Surrogate-model predictions

surrogate HSE06 gives Nb on the Hf site next to a Cu_i interstitial in monoclinic HfO2 a fixed-charge binding energy for Nb_Hf(+1) + Cu_i(+1) → Nb_Hf–Cu_i(+2) of 0 eV.

ML-estimated HSE06 gives As substituting for N next to a C atom occupying a N site in bulk hexagonal BN a pair binding energy (As_N(+1) + C_N(+1) → As_N–C_N(+2)) of 1.24 eV.

ML-estimated HSE06 gives a N_i interstitial beside silicon substituting for zinc in wurtzite ZnO in P63mc a fixed-charge binding energy (q = +1) of 1.78 eV.

estimated HSE06 gives the F_C-Cu_i complex in 4H-SiC an energy gain upon F_C(+1) + Cu_i(-1) → F_C–Cu_i(0) of 2.23 eV.

surrogate HSE06 gives Ta substituting for Ti as a nearest neighbour of N substituting for O in rutile TiO2 a binding energy with pair and constituents neutral of 2.03 eV.

ML-HSE06 predicts that a nearest-neighbor pair of a Fe atom at an interstitial site and a Ge vacancy in rutile GeO2 has a binding energy (positive if they attract) (between neutral defects) of 7.32 eV.

ML-predicted HSE06 predicts that Cd substituting for Zr with the Zn-on-Zr substitution as its nearest neighbour in baddeleyite (ZrO2) has a binding energy (positive if they attract) (between neutral defects) of 1.05 eV.

estimated HSE06 gives a nearest-neighbor pair of molybdenum substituting for indium and carbon on the indium site in bixbyite In2O3 a binding energy (positive if they attract) (C_In(+1) + Mo_In(+3) → C_In–Mo_In(+4)) of 0.21 eV.

ML-HSE06 gives Mg at a site normally held by Al and substitutional Fe on the Al site side by side in α-Al2O3 a binding energy with the Fermi level at the valence band's top of 0.15 eV.

ML-estimated HSE06 gives a nearest-neighbor pair of boron on the silicon site and arsenic at a silicon site in α-quartz SiO2 a binding energy associated with As_Si(+1) + B_Si(0) → As_Si–B_Si(+1) of 0.28 eV.

ML-predicted HSE06 predicts that the S-on-Zn substitution and Sr occupying one Zn site side by side in zinc-blende ZnS in F-43m has a complex binding energy for total charge 0 of 0.49 eV.

surrogate HSE06 predicts that a complex of Na at a site normally held by Ga and the N_i defect at nearest-neighbour separation in wurtzite GaN has an energy released by the reaction Na_Ga(0) + N_i(+2) → Na_Ga–N_i(+2) of 2.95 eV.

surrogate HSE06 gives Pd at a Si site paired with an extra, interstitial Si atom in silicon a binding energy (positive if they attract) (Pd_Si(0) + Si_i(+2) → Pd_Si–Si_i(+2)) of 1.8 eV.

ML-estimated HSE06 gives N on O's site next to interstitial Na in monoclinic Ga2O3 a binding energy of the pair in charge state +2 of -0.25 eV.

surrogate HSE06 predicts that C on La's site next to a vacancy of La in hexagonal La2O3 in P-3m1 has a Fermi-level-dependent binding energy at mid-gap of 0.92 eV.

ML-predicted HSE06 gives the Cu_i defect immediately neighbouring the Se vacancy in 2H-WSe2 in P63/mmc a reaction energy gain for v_Se(-1) + Cu_i(+1) → v_Se–Cu_i(0) of 1.3 eV.